Estimated by a model fitted to DFT

With surrogate HSE06, we obtain for F replacing O neighboring W replacing Ti (FO–WTi) in rutile TiO2 (No. 136) a binding energy of the complex (F_O^1+ + W_Ti^1+ ⇌ (F_O-W_Ti)^2+, positive if bound) of -0.09 eV. Calculations on La replacing Ca neighboring Ti replacing Ca (LaCa–TiCa) in α-CaF2 with ML-HSE06 yield a binding energy of the complex (La_Ca^1+ + Ti_Ca^0 ⇌ (La_Ca-Ti_Ca)^1+, positive if bound) of 0.26 eV. Calculations on Hf on W's site next to Te on Se's site in 2H-WSe2 (P63/mmc) with ML-predicted HSE06 yield a binding energy of the complex (Hf_W^2- + Te_Se^0 ⇌ (Hf_W-Te_Se)^2-, positive if bound) of 0 eV. Calculations on Hf on Zr's site next to Sc on Zr's site in HfZrO4 (Pc) (an ordered alloy) with ML-predicted HSE06 yield a binding energy of the complex (Fermi level at the host's own trapped hole's level, positive if bound) of 0.09 eV. With ML-HSE06, we obtain for Sn replacing Ce neighboring a Cu interstitial defect (Sn_Ce–Cu_i) in fluorite CeO2 a binding energy of the complex (Sn_Ce^1+ + Cu_i^2+ ⇌ (Sn_Ce-Cu_i)^3+, positive if bound) of 0.52 eV. With surrogate HSE06, we obtain for the B–vacancy pair (BC–VC) in cubic diamond (C) a binding energy of the complex (neutral defects, positive if bound) of 3.88 eV. With estimated HSE06, we obtain for La replacing Zr neighboring Sb replacing Zr (LaZr–SbZr) in monoclinic ZrO2 (No. 14) a binding energy of the complex (La_Zr^0 + Sb_Zr^1+ ⇌ (La_Zr-Sb_Zr)^1+, positive if bound) of 0.35 eV. With ML-estimated HSE06, we obtain for As replacing Sn neighboring Si replacing Sn (AsSn–SiSn) in α-SnO (No. 129) a binding energy of the complex (As_Sn^1+ + Si_Sn^0 ⇌ (As_Sn-Si_Sn)^1+, positive if bound) of 0.15 eV. With surrogate HSE06, we obtain for F replacing O neighboring In replacing Ge (FO–InGe) in rutile GeO2 a binding energy of the complex (Fermi energy at the valence band edge, positive if bound) of 0.41 eV. With ML-HSE06, we obtain for B replacing Hf neighboring W replacing Hf (BHf–WHf) in ferroelectric orthorhombic HfO2 a binding energy of the complex (B_Hf^3- + W_Hf^4- ⇌ (B_Hf-W_Hf)^7-, positive if bound) of -0.72 eV. With ML-HSE06, we obtain for a N vacancy defect neighboring a Li interstitial defect (v_N–Li_i) in sinoite (Si2N2O) a binding energy of the complex (v_N^1- + Li_i^0 ⇌ (v_N-Li_i)^1-, positive if bound) of 2.96 eV. With estimated HSE06, we obtain for Y replacing Ga neighboring a N vacancy defect (YGa–VN) in alpha-GaN a binding energy of the complex (Y_Ga^0 + v_N^0 ⇌ (Y_Ga-v_N)^0, positive if bound) of 0.85 eV. Calculations on B on Si's site next to Ga on N's site in β-Si3N4 (P63/m) with ML-estimated HSE06 yield a binding energy of the complex (B_Si^1- + Ga_N^2- ⇌ (B_Si-Ga_N)^3-, positive if bound) of -0.59 eV. Calculations on Ge replacing Cu neighboring Zr replacing Cu (GeCu–ZrCu) in cuprite Cu2O with ML-HSE06 yield a binding energy of the complex (Ge_Cu^1+ + Zr_Cu^1+ ⇌ (Ge_Cu-Zr_Cu)^2+, positive if bound) of -0.34 eV. Calculations on a Cu interstitial defect neighboring a Na interstitial defect (Cu_i–Na_i) in quartz (SiO2) (No. 154) with surrogate HSE06 yield a binding energy of the complex (Fermi energy at mid-gap, positive if bound) of -0.97 eV. With surrogate HSE06, we obtain for Ti on In's site next to interstitial vanadium (V, which isn't a vacancy) in bixbyite In2O3 (Ia-3) a binding energy of the complex (Ti_In^1+ + vanadium_i^2+ ⇌ (Ti_In-vanadium_i)^3+, positive if bound) of -0.51 eV. Calculations on interstitial Co next to interstitial F in diamond cubic Si (Fd-3m) with ML-predicted HSE06 yield a binding energy of the complex (neutral defects, positive if bound) of 1.57 eV. Calculations on O on As's site next to W on Ga's site in zinc-blende GaAs (F-43m) with surrogate HSE06 yield a binding energy of the complex (Fermi energy at the conduction band edge, positive if bound) of 0.98 eV. With ML-HSE06, we obtain for Y replacing Ga neighboring a F interstitial defect (Y_Ga–F_i) in InGaZnO4 (No. 10) (ordered alloy) a binding energy of the complex (Fermi energy at the valence band edge, positive if bound) of 0.52 eV. Calculations on Be replacing Al neighboring Ta replacing Al (BeAl–TaAl) in wurtzite AlN with estimated HSE06 yield a binding energy of the complex (Be_Al^1- + Ta_Al^1+ ⇌ (Be_Al-Ta_Al)^0, positive if bound) of 0.75 eV. Calculations on Mg replacing Sn neighboring a Co interstitial defect (Mg_Sn–Co_i) in rutile SnO2 with estimated HSE06 yield a binding energy of the complex (Mg_Sn^0 + Co_i^2+ ⇌ (Mg_Sn-Co_i)^2+, positive if bound) of 2.19 eV. Calculations on C replacing Al neighboring a H interstitial defect (C_Al–H_i) in zinc-blende AlAs with ML-predicted HSE06 yield a binding energy of the complex (C_Al^1+ + H_i^1+ ⇌ (C_Al-H_i)^2+, positive if bound) of 0.46 eV. Calculations on Ge replacing B neighboring Y replacing B (GeB–YB) in h-BN with ML-predicted HSE06 yield a binding energy of the complex (Ge_B^1+ + Y_B^1+ ⇌ (Ge_B-Y_B)^2+, positive if bound) of -0.25 eV. Calculations on antisite Si on the C sublattice neighboring a Cu interstitial defect (Si_C–Cu_i) in 4H-SiC with surrogate HSE06 yield a binding energy of the complex (Si_C^1+ + Cu_i^1+ ⇌ (Si_C-Cu_i)^2+, positive if bound) of 0.2 eV.